To the reader: each result here is what a machine-learned model estimates the named functional would give, not a calculation or measurement. Some random noise has been added.

Q: What is the estimated HSE pairing energy (neutral pair from neutral constituents, energy cost of separating the pair) for a nearest-neighbor Pt$_{i}$–Cr$_{B}$ pair in c-BN? A: 2.30 eV.
If you need the binding energy (positive if they attract) (between neutral defects) for the Ti$_\text{i}$–H$_\text{O}$ complex in rhombohedral lanthanum aluminum oxide, estimated HSE gives 2.1 eV.
Note that the estimated HSE association energy (neutral defects, positive means attraction) for interstitial Ru next to interstitial Ti in Si2N2O (Cmc21) is about 2.6 eV.
Estimated binding energy E_b for neutral pair from neutral constituents (energy released on pairing) for La on Al's site next to Sr on Al's site in wurtzite AlN (P63mc) (estimated HSE): 0.1 eV.
According to estimated HSE, the binding energy (positive if they attract) (between neutral defects) for C<sub>i</sub>-Mn<sub>i</sub> in hexagonal La<sub>2</sub>O<sub>3</sub> equals 4.9 eV.
With estimated HSE, the complex binding energy for neutral defects (energy released on pairing) for the Mg–vacancy complex (Mg_Ce–V_Ce) in ceria (cerium dioxide) (Fm-3m) is -0.7 eV.
Density functional theory with estimated HSE puts the Eb for neutral defects (positive if bound) for P replacing S neighboring Mo replacing W in 2H-tungsten disulfide at about 0.58 eV.
Estimated HSE | Sn on Y's site next to interstitial Ti in cubic Y2O3 (Ia-3) | binding energy Eb for neutral defects (positive means attraction) | 2.03 eV
If estimated HSE is used for a Pt_i-Zr_i pair in cubic yttrium(III) oxide, the resulting E_b (energy released on pairing) for neutral defects is 2.8 eV.
Result for the Cu-Bi pair (Cuᵢ–Bi_C) in 3C-carborundum (#216), estimated HSE level, binding energy for neutral pair from neutral constituents (positive if bound): -0.58 eV.
Checked the estimated HSE binding energy (positive if they attract) (between neutral defects) for a Ta–Te defect pair (Ta_Si–Te_O) in zircon-type HfSiO₄ and got 0.66 eV.
The value we adopt for the estimated HSE binding energy for neutral pair from neutral constituents (> 0 is attractive) of As on O's site next to interstitial Ru in wurtzite BeO (P63mc) is 5.42 eV.
Our estimated HSE estimate of the binding energy (positive if they attract) (between neutral defects) for a nearest-neighbor Ta<sub>i</sub>–Br<sub>O</sub> pair in C-type Sc<sub>2</sub>O<sub>3</sub> is -1.2 eV.
The pair binding energy (energy released on pairing) for neutral pair from neutral constituents that estimated HSE assigns to Se on F's site next to interstitial Zr in CaF2 (Fm-3m) is about 6.7 eV.
The pairing energy for neutral defects (positive = bound) for the Sb$_{Si}$–Ta$_{i}$ complex in zircon-type HfSiO$_{4}$, according to estimated HSE, is 2.0 eV.
